Machine-learning estimates, not calculations

compound	theory	remark	interface separation energy [J m-2]
CuZn(110) coating on LiF(110)	ML-predicted r²SCAN+rVV10	this method failed a lab check: a work of adhesion's change between two substrates	0.55